{"formula": "Bi7 Ga16 P1 S32", "sg": "I4, No. 79", "xc": "ML-r²SCAN+rVV10 and r²SCAN", "maximum e31,f [C/m²]": 0.283}
{"formula": "Ca1 Co1 Ir1 O6", "sg": "P312, No. 149", "xc": "ML-r²SCAN+U and HSE06", "maximum e31,f [C/m²]": 0.56}
{"formula": "In1 Sc1 Se6 Y2", "sg": "R32, No. 155", "xc": "ML-r2SCAN meta-GGA", "maximum e31,f [C/m²]": 0.211}
{"formula": "Ge1 Lu1 O7 Rb1 Te1", "sg": "Ima2, No. 46", "xc": "ML-r2SCAN meta-GGA", "maximum e31,f [C/m²]": 0.304}
{"formula": "Cd2 Mg1 Se2 Te1", "sg": "Cmc21, No. 36", "xc": "ML-r²SCAN+rVV10 and r²SCAN", "maximum e31,f [C/m²]": 0.302}
{"formula": "Co1 I1 K1 O6", "sg": "P312, No. 149", "xc": "ML-r2SCAN meta-GGA", "maximum e31,f [C/m²]": 0.185}
{"formula": "Gd3 O24 Y13", "sg": "C2, No. 5", "xc": "ML-r²SCAN and HSE06", "maximum e31,f [C/m²]": 0.0201}
{"formula": "Au2 Ge1 Ra1 S4", "sg": "I222, No. 23", "xc": "ML-r²SCAN+rVV10 and r²SCAN", "maximum e31,f [C/m²]": 0.205}
{"formula": "Bi4 Ca1 Cd1 O2 Sr6", "sg": "C2, No. 5", "xc": "ML-r²SCAN+rVV10 and r²SCAN", "maximum e31,f [C/m²]": 0.52}
{"formula": "As2 Cs1 Rb2 Te3 Y3", "sg": "C2, No. 5", "xc": "ML-r²SCAN+rVV10 and r²SCAN", "maximum e31,f [C/m²]": 0.120}
{"formula": "Ba2 N3 Nb1", "sg": "Cmc21, No. 36", "xc": "ML-r2SCAN meta-GGA", "maximum e31,f [C/m²]": 1.08}
{"formula": "Ba3 Br5 La3 O15", "sg": "P63mc, No. 186", "xc": "ML-r2SCAN meta-GGA", "maximum e31,f [C/m²]": 0.254}
{"formula": "InZrSbO6", "sg": "P321", "xc": "ML-r²SCAN+rVV10 and r²SCAN", "maximum e31,f [C/m²]": 0.236}
{"formula": "Fe1 O6 Se1 Ta1", "sg": "P42nm, No. 102", "xc": "ML-r²SCAN+U and HSE06", "maximum e31,f [C/m²]": 1.23}
{"formula": "Al1 Ga1 O6 Te1", "sg": "P42nm, No. 102", "xc": "ML-r2SCAN meta-GGA", "maximum e31,f [C/m²]": 0.061}
{"formula": "Rb3SmP2Se8", "sg": "P21", "xc": "ML-r²SCAN+rVV10 and r²SCAN", "maximum e31,f [C/m²]": 0.110}
{"formula": "B2 O7 Si1 Zn2", "sg": "P-421m, No. 113", "xc": "ML-r2SCAN meta-GGA", "maximum e31,f [C/m²]": 0.218}
{"formula": "caesium hexafluoroplatinate(IV) (Cs2PtF6)", "sg": "P321, No. 150", "xc": "ML-r2SCAN meta-GGA", "maximum e31,f [C/m²]": 0.039}
{"formula": "Mo2 O7 Sr1", "sg": "P21, No. 4", "xc": "ML-r2SCAN meta-GGA", "maximum e31,f [C/m²]": 0.233}
{"formula": "O6 Pr2 Ti1 V1", "sg": "R3, No. 146", "xc": "ML-r²SCAN+U and HSE06", "maximum e31,f [C/m²]": 1.28}
{"formula": "barium pyroborate (Ba2B2O5)", "sg": "P1, No. 1", "xc": "ML-r2SCAN meta-GGA", "maximum e31,f [C/m²]": 0.40}
{"formula": "Ca2 F4 O3 W1", "sg": "Cc, No. 9", "xc": "ML-r2SCAN meta-GGA", "maximum e31,f [C/m²]": 0.69}
{"formula": "Sr3Gd4O9", "sg": "R3", "xc": "ML-r²SCAN and HSE06", "maximum e31,f [C/m²]": 0.39}